film of MgIr on amorphous Al₂O₃ by ML-r²SCAN (remark: a learned potential made the glass) => unrelaxed work of separation 2.06 J/m²